Properties predicted by machine learning for known or invented materials (not simulated directly).

At the ML-r2SCAN+rVV10 level, ML PbI2 contacted by Co (10-10) shows a Wad (unrelaxed) of 0.58 J/m².
At the ML-r2SCAN+rVV10 level, ML SnS2 contacted by Ca2N shows a Wad (unrelaxed) of 2.87 J/m².